Properties predicted by machine learning for materials that may not exist (not first-principles results).

β-(AlxGa1−x)2O3 (x = 0.375)/β-AlxIn1−xGaO3 (x = 0.75) interface (substrate: β-In0.25Ga1.75O3(−201)) by an ML model of a dielectric-dependent hybrid + spin-orbit coupling (remark: this method failed a lab check) => valence band discontinuity ΔEv (positive if higher in the first layer) -0.09 eV
Al-terminated Nb2AlC(0001) (211 MAX structure)/Mo(110) interface by ML-r2SCAN+rVV10 (remark: this method failed a lab check) => reversible work per unit area to separate the interface into two free surfaces 4.45 J/m²